These calculated values have been blurred a little, so none is exact

Q: What does approximate HSE06 give for the Ta–H complex (Ta_Hf–H_i) in monoclinic HfO2?
A: The (2+/0) level relative to the valence band maximum is 4.01 eV.

Task: estimate the approximate HSE06 result for a Fe substitutional on Al (Fe_Al) in corundum (Al2O3).
Answer: (2+/+) level relative to the valence band maximum 0.61 eV

Q: What does approximate HSE06 give for F on O's site next to a vacancy of Ge in rutile GeO2 in P42/mnm (remark: F_O–v_Ge can rearrange into a lower defect)?
A: The (2-/3-) level relative to the valence band maximum is 2.04 eV.

Task: estimate the approximate HSE06 result for an As substitutional on N (As_N) in w-AlN (remark: As_N can rearrange into a lower defect).
Answer: (3+/2+) level relative to the valence band maximum 0.64 eV

Q: What does approximate HSE06 give for the Be–O complex (Be_C–O_C) in C in Fd-3m?
A: The (-/2-) level relative to the valence band maximum is 4.83 eV.

Q: What does approximate HSE06 give for a N substitutional on O (N_O) in Cu2O in Pn-3m?
A: The (+/0) level relative to the valence band maximum is 0.22 eV.

Q: What does approximate HSE06 give for the Sr–Y complex (Sr_Hf–Y_Hf) in HfZrO4 in Pc (an ordered alloy) (remark: the host may rearrange around Sr_Hf–Y_Hf(+2); the host may rearrange around Sr_Hf–Y_Hf(+1))?
A: The (2+/+) level relative to the valence band maximum is 0.75 eV.

Task: estimate the approximate HSE06 result for Hf on Y's site next to Si on Y's site in cubic Y2O3 in Ia-3.
Answer: (-/2-) level relative to the valence band maximum 5.1 eV

Q: What does approximate HSE06 give for the Cl–Ta complex (Cl_O–Ta_Zr) in monoclinic ZrO2 in P21/c?
A: The (0/2-) level relative to the valence band maximum is 5.47 eV.

Task: estimate the approximate HSE06 result for the La–Ti complex (La_Hf–Ti_Hf) in hafnon (HfSiO4).
Answer: (-/2-) level relative to the valence band maximum 4.46 eV

Q: What does approximate HSE06 give for the Y–H complex (Y_Sn–H_i) in tetragonal SnO (remark: at or just beyond a band edge in HSE06)?
A: The (2+/0) level relative to the valence band maximum is 0.51 eV.

Task: estimate the approximate HSE06 result for the C–O complex (C_S–O_S) in 2H-WS2 in P63/mmc (remark: C_S–O_S(0) has its parts in two layers; C_S–O_S(-1) has its parts in two layers).
Answer: acceptor ionization energy (0/-) 0.1 eV